Compound	Symmetry	Theory	ρ × λ (best axis) [×10⁻¹⁶ Ω m²]
Fe4 La3 N6 O4 Pr3	#111	ML-r2SCAN	58.3
Ca2 Ga3 Sn1 Ti4	#115	ML-r2SCAN	20.7
Cr1 Ge1 P2	#31	ML-r2SCAN	23.9
La1 Sr1	#6	ML-r2SCAN	40.2
Ca1 Pd1 Pt2 Sn1	#129	ML-r2SCAN	19.0
F1 Mn4 O7	#4	ML-r2SCAN+U	200
C1 Ni1	#141	ML-r2SCAN	7.9
Au11 Cr1 Rh5 Zn3	#1	ML-r2SCAN	16.7
Al2 Cu1 Ru3	#123	ML-r2SCAN	6.10
Ge4 Ni1 Y2	#115	ML-r2SCAN+rVV10	14.0
Au2 Ba8 Ga1 Pt1	#10	ML-r2SCAN	37.3
La2 Ni1 Sc1 Se5	#36	ML-r2SCAN	109
PtAg5In6	Immm	ML-r2SCAN	10.8
Hg8 Lu6 Mn1 Se2 Te8	#189	ML-r2SCAN+rVV10	50.9
Pd4 Sc1 Sn1	#12	ML-r2SCAN	11.0
Cr3 Ru1 Si1 Zr3	#194	ML-r2SCAN	23.1
Ir2ZnIn2	C2/m	ML-r2SCAN	13.5
B2 Ca1 Ga1 O1	#123	ML-r2SCAN	15.2
Pu1 Sr1 Te4	#12	ML-r2SCAN+rVV10	18.7
C2 Ca4 In1 Li1	#38	ML-r2SCAN	19.4
Cu2 Mo1 Ni3	#123	ML-r2SCAN	7.1
Au2 In1 Zn2	#139	ML-r2SCAN	9.5
Ge2 Ni2 Pd1	#6	ML-r2SCAN	11.7
Al2 Ga1 Mg2 Mo1	#143	ML-r2SCAN	18.6